Surrogate-model predictions for known or invented materials:

We ran ML-r2SCAN with HSE06 band edges on Al on N's site in AlN (space group P63mc) (in the growth that favours it most) (remark: further charges may be stable) and found that its formation energy with Fermi level in mid gap is 7.08 eV.
When interstitial H in Cd7ZnTe8 (space group F-43m) is calculated with an ML model of the study of a defect (r2SCAN+rVV10, against HSE06's band edges) (remark: further charges may be stable), the defect's formation energy in mid-gap, under the growth that favours it is 1.92 eV.
We ran an ML model of the study of a defect (r2SCAN+rVV10, against HSE06's band edges) on a substitutional B impurity at the Si site (B_Si) in Ag₂MgSiTe₄ (space group I4̄2m) (remark: further charges may be stable) and found that its defect's formation energy in mid-gap, under the growth that favours it is 0.85 eV.
When O<sub>i</sub> in M'-erbium tantalate (at the allowed chemical potentials that minimize its formation energy) is calculated with ML-r2SCAN with HSE06 band edges (remark: further charges may be stable), the formation energy with Fermi level in mid gap is 2.22 eV.
We ran ML-r2SCAN with HSE06 band edges on N<sub>S</sub> in CuGaTeS (space group No. 9) (at the allowed chemical potentials that minimize its formation energy) (remark: further charges may be stable) and found that its formation energy with Fermi level in mid gap is 1.62 eV.
We ran ML-r2SCAN with HSE06 band edges on Sc on Mg's site in MgF2 (space group Pbcn) (in the growth that favours it most) (remark: further charges may be stable) and found that its formation energy with Fermi level in mid gap is -1.93 eV.
We ran an ML model of the study of a defect (r2SCAN, against HSE06's band edges) on Zn<sub>i</sub> in Sr<sub>2</sub>Al<sub>6</sub>O<sub>11</sub> (space group No. 58) (remark: further charges may be stable) and found that its defect's formation energy in mid-gap, under the growth that favours it is 1.77 eV.
When V<sub>Cd</sub> in Cd<sub>5</sub>TeS<sub>4</sub> (space group No. 119) (at the allowed chemical potentials that minimize its formation energy) is calculated with ML-r2SCAN+rVV10 with HSE06 band edges (remark: further charges may be stable), the formation energy with Fermi level in mid gap is 1.54 eV.
We ran ML-r2SCAN with HSE06 band edges on F<sub>Se</sub> in Cu<sub>2</sub>TiSe<sub>3</sub> (space group No. 12) (at the allowed chemical potentials that minimize its formation energy) (remark: further charges may be stable) and found that its formation energy with Fermi level in mid gap is 1.28 eV.
When Li<sub>i</sub> in Si<sub>2</sub>BP (space group No. 122) is calculated with an ML model of the study of a defect (r2SCAN, against HSE06's band edges) (remark: further charges may be stable), the defect's formation energy in mid-gap, under the growth that favours it is 0.87 eV.
We ran ML-r2SCAN with HSE06 band edges on Er<sub>Ca</sub> in calcium erbium sulfide (space group No. 62) (at the allowed chemical potentials that minimize its formation energy) (remark: further charges may be stable) and found that its formation energy with Fermi level in mid gap is -1.06 eV.
We ran an ML model of the study of a defect (r2SCAN, against HSE06's band edges) on Br<sub>i</sub> in CdZnSi<sub>2</sub>P<sub>4</sub> (space group No. 82) (remark: further charges may be stable) and found that its defect's formation energy in mid-gap, under the growth that favours it is 4.13 eV.
We ran ML-r2SCAN with HSE06 band edges on Rh<sub>Cs</sub> in Cs<sub>2</sub>LiAl<sub>3</sub>F<sub>12</sub> (space group No. 166) (at the allowed chemical potentials that minimize its formation energy) (remark: further charges may be stable) and found that its formation energy with Fermi level in mid gap is 2.48 eV.
When Ti<sub>Ta</sub> in aluminium tantalate (space group No. 12) (at the allowed chemical potentials that minimize its formation energy) is calculated with ML-r2SCAN with HSE06 band edges (remark: further charges may be stable), the formation energy with Fermi level in mid gap is 0.38 eV.
When interstitial H in Cu2MgGeSe4 (space group I-4) is calculated with an ML model of the study of a defect (r2SCAN, against HSE06's band edges) (remark: further charges may be stable), the defect's formation energy in mid-gap, under the growth that favours it is 1.64 eV.
When Co on Tb's site in NaTbP4O12 (space group P21/c) (in the growth that favours it most) is calculated with ML-r2SCAN with HSE06 band edges (remark: further charges may be stable), the formation energy with Fermi level in mid gap is 0.37 eV.
When Pd on Ge's site in GeF7 (space group P-43m) (in the growth that favours it most) is calculated with ML-r2SCAN with HSE06 band edges (remark: further charges may be stable), the formation energy with Fermi level in mid gap is 0.95 eV.
When Sn on Sb's site in Na2LiAlSbAs (space group P4mm) (in the growth that favours it most) is calculated with ML-r2SCAN+rVV10 with HSE06 band edges (remark: further charges may be stable), the formation energy with Fermi level in mid gap is 0.51 eV.
We ran ML-r2SCAN with HSE06 band edges on La<sub>Ca</sub> in calcium zirconium sulfide (space group No. 62) (at the allowed chemical potentials that minimize its formation energy) (remark: further charges may be stable) and found that its formation energy with Fermi level in mid gap is -0.89 eV.
When Al on Si's site in CrSi2 (space group P6222) (in the growth that favours it most) is calculated with ML-r2SCAN with HSE06 band edges (remark: further charges may be stable), the formation energy with Fermi level in mid gap is -0.27 eV.
We ran an ML model of the study of a defect (r2SCAN, against HSE06's band edges) on interstitial H in Li2BaSnS4 (space group I-42m) (remark: further charges may be stable) and found that its defect's formation energy in mid-gap, under the growth that favours it is 1.47 eV.
When S<sub>P</sub> in cobalt diphosphide (space group No. 14) (at the allowed chemical potentials that minimize its formation energy) is calculated with ML-r2SCAN with HSE06 band edges (remark: further charges may be stable), the formation energy with Fermi level in mid gap is 0.24 eV.
We ran ML-r2SCAN+rVV10 with HSE06 band edges on Dy on Sr's site in SrZn(SO4)2 (space group R-3) (in the growth that favours it most) (remark: further charges may be stable) and found that its formation energy with Fermi level in mid gap is 1.47 eV.
We ran an ML model of the study of a defect (r2SCAN, against HSE06's band edges) on Si on V's site in TiV2O7 (space group Pa-3) (remark: further charges may be stable) and found that its defect's formation energy in mid-gap, under the growth that favours it is 1.22 eV.
We ran ML-r2SCAN with HSE06 band edges on O vacancy in CaBi2O4 (space group I-42d) (in the growth that favours it most) (remark: further charges may be stable) and found that its formation energy with Fermi level in mid gap is 0.32 eV.
When Sn<sub>N</sub> in calcium magnesium nitride (space group No. 164) (at the allowed chemical potentials that minimize its formation energy) is calculated with ML-r2SCAN with HSE06 band edges (remark: further charges may be stable), the formation energy with Fermi level in mid gap is 5.52 eV.
We ran ML-r2SCAN with HSE06 band edges on S<sub>Zn</sub> in MgZn<sub>2</sub>S<sub>3</sub> (space group No. 44) (at the allowed chemical potentials that minimize its formation energy) (remark: further charges may be stable) and found that its formation energy with Fermi level in mid gap is 2.33 eV.
We ran ML-r2SCAN+rVV10 with HSE06 band edges on Ni on Cd's site in Ag2CdSnS4 (space group I-42m) (in the growth that favours it most) (remark: further charges may be stable) and found that its formation energy with Fermi level in mid gap is 0.61 eV.
We ran ML-r2SCAN+rVV10 with HSE06 band edges on O<sub>Sb</sub> in Sr<sub>3</sub>AlSb<sub>3</sub> (space group No. 64) (at the allowed chemical potentials that minimize its formation energy) (remark: further charges may be stable) and found that its formation energy with Fermi level in mid gap is 1.94 eV.
When F<sub>O</sub> in Li<sub>4</sub>V<sub>8</sub>Ga<sub>2</sub>S<sub>2</sub>O<sub>23</sub> (space group No. 4) (at the allowed chemical potentials that minimize its formation energy) is calculated with ML-r2SCAN with HSE06 band edges (remark: further charges may be stable), the formation energy with Fermi level in mid gap is 0.30 eV.
We ran ML-r2SCAN with HSE06 band edges on S<sub>Se</sub> in Sr<sub>2</sub>Bi<sub>2</sub>O<sub>2</sub>Se<sub>3</sub> (space group No. 12) (at the allowed chemical potentials that minimize its formation energy) (remark: further charges may be stable) and found that its formation energy with Fermi level in mid gap is 0.10 eV.
We ran ML-r2SCAN with HSE06 band edges on Er<sub>Sr</sub> in Sr<sub>2</sub>GaSbO<sub>6</sub> (space group No. 87) (at the allowed chemical potentials that minimize its formation energy) (remark: further charges may be stable) and found that its formation energy with Fermi level in mid gap is 0.28 eV.